Machine-learning estimates, not calculations

[ML-estimated r2SCAN+rVV10] Fm-3m DyH2(111) on Pm-3m PrMg(111): separation work = 1.3 J m⁻²
[ML-estimated r2SCAN+rVV10] trigonal Sc2C(01-11)/tetragonal HfH2(112) interface: separation work = 2.6 J m⁻²